Estimates for ideal, clean interfaces

ML-r²SCAN+rVV10 predicts that Ti₂AlC(0001) (P6₃/mmc) on an YRh₂(100) (Fd3̄m) substrate has an ideal work of separation (W_sep) of 4.21 J m-2.

ML-r²SCAN+rVV10 gives Ru(0001) on TiO2-ended BaTiO3(001) (cubic perovskite structure) (remark: this method failed a lab check: a work of adhesion's change between two substrates) a separation work of 2.25 J m-2.

ML-r²SCAN+rVV10 gives AcH₂(110) (Fm3̄m) on a KNdS₂(101̄4) (R3̄m) substrate (remark: this method failed a lab check: work of separation) an ideal work of separation (W_sep) of 0.92 J m-2.

ML-r²SCAN+rVV10 predicts that SnF₃(110) (Fm3̄m) on a ZrS₃(001) (P2₁/m) substrate has an ideal work of separation (W_sep) of 0.12 J m-2.

ML-r²SCAN+rVV10 gives LuPd(100) (Pm3̄m) on an InSe(0001) (R3m) substrate (remark: this method failed a lab check: work of separation) an ideal work of separation (W_sep) of 2.2 J m-2.

ML-r²SCAN+rVV10 predicts that TaN(100) (Fm3̄m) on a RuO₂(100) (P4₂/mnm) substrate has an ideal work of separation (W_sep) of 3.96 J m-2.

ML-r²SCAN+rVV10 gives NdZn(100) (Pm3̄m) on a SiO₂(100) (P4₁2₁2) substrate (remark: this method failed a lab check: work of separation) an ideal work of separation (W_sep) of 2.93 J m-2.

ML-r²SCAN+rVV10 predicts that P6322 Ni3N(10-11) on P63/mmc Ho(10-10) has an ideal work of separation (W_sep) of 4.19 J m-2.